ML-DFT (r2SCAN) gives Ca10Y5Mg4Al2In3 (R3m, #160) an enthalpy of formation of -0.2 eV atom⁻¹.

ML-r2SCAN on a learned potential's paths gives vacancy-mediated Bi self-diffusion in bismuth lanthanum oxide BiLaO3 (Pbcm, #57) (ion charge: 3, path: the easiest) a migration barrier of 1.6 eV.

ML-r2SCAN+rVV10 predicts that cubic ZnGa2O4 (111) on orthorhombic CaSc2O4 (100) (remark: this method failed a lab check) has a W_sep of 2.6 J/m^2.

ML-DFT (r2SCAN) gives the sodium barium aluminum phosphide NaBaAlP2 (C2/m, #12) an electron band mass of 0.5 m_0.

ML-DFT (r2SCAN) predicts that amorphous Al68Mo28Si4 oxynitride with 48% N (remark: a learned potential made the glass) has a static relative permittivity of 14.

ML-DFT (r2SCAN) gives the barium strontium calcium fluoride BaSr2Ca2F10 (R-3m, #166) an electron band mass of 0.6 m_0.

ML-r2SCAN with HSE06 band edges gives Nb at the Ti position in zinc titanium oxide Zn2Ti3O8 (P4332, #212) (remark: further charges may be stable) a (+1/0) charge transition level above the VBM of 4.0 eV.

ML-r2SCAN+rVV10 gives the thallium yttrium sulfide TlYS2 (C2, #5) (at 300 K) a κL (isotopically pure) of 1.3 W/(m K).

ML-r2SCAN+rVV10 gives As38Se37S25 glass (at.%) (remark: a learned potential made the glass) a modulus of elasticity in tension of 14 GPa.

ML-r2SCAN+rVV10 predicts that (HfO2)0.74(MgO)0.21(ZrO2)0.05 glass (remark: a learned potential made the glass) has a ΔEf of -3.6 eV atom⁻¹.

ML-DFT (r2SCAN) predicts that the yttrium scandium telluride Y3ScTe6 (R3, #146) has a κL (avg., isotopically pure, 300 K, r2SCAN-BTE) of 2.2 W/(m K).

ML-r2SCAN+rVV10 predicts that SnS2 monolayer contacted by Cu (111) has a work of adhesion W_adh for rigid separation of 2.0 J/m^2.